These calculated values have been blurred a little, so none is exact.

The approximate r2SCAN value of the impurity segregation energy (interface minus bulk In0.5Al0.5As) for Te substituting for As at the In0.5Al0.5As/In0.5Ga0.5As(001) heterointerface (1.44 x 10^14 cm^-2) is -0.23 eV.
Evaluating the (0/-) charge transition level below the CBM for F_O–F_O in cubic scandium sesquioxide with approximate HSE06 gives about 0.63 eV.
The approximate r²SCAN (Ansatz, relaxing) average segregation energy per defect for a (10-12) grain boundary in ruthenium with carbon occupying interstice 2 and replacing the host atom at the compressed site is about -0.4 eV.
The vacancy formation energy E_f for diffusion of Ta-site Mg via Ta vacancies in bcc elemental tantalum, according to approximate r2SCAN, is 3.1 eV.
